# Estimates from a network trained on simulations (not calculations)

We ran ML-DFT (r2SCAN) on the zirconium lanthanum nitride ZrLa7N8 (Fm-3m) and found that its elastic constant (C11) is 251 GPa.
When the gallium chromium vanadium nitride GaCr2VN2 (Cmcm) is calculated with ML-DFT (r2SCAN), the largest atomic moment is 2.1 μB.
We ran ML-DFT (PBEsol) on C6Co9Cu12Ge2 (Fm-3m) and found that its volume is 10.2 Å³/atom.
When intermetallic Sr3NiMg (P21/m) is calculated with ML-DFT (r2SCAN), the resistivity times mean free path along best axis is 24 ×10⁻¹⁶ Ω m².